CuAl2-type FeSn2(100)/tetragonal Ba3SiO5(001) / ML-r2SCAN+rVV10 with HSE06 band edges (remark: this method failed a lab check) / electron barrier: 2.7 eV
interface of InAs with CdSe, coherently strained to (001)-oriented In0.875Al0.125As / ML-HSE06 with spin–orbit coupling (remark: this method failed a lab check) / hole barrier from the first layer into the second: 0.8 eV
rhombohedral Sr3P2O8(0001) on orthorhombic LaGaO3(110) / ML-r2SCAN+rVV10 (remark: this method failed a lab check) / work of separation: 1.0 J/m²
Dy2MgPtS6 [R-3m] / ML-DFT (r2SCAN) (remark: 4f levels left out) / estimated band gap: 1.2 eV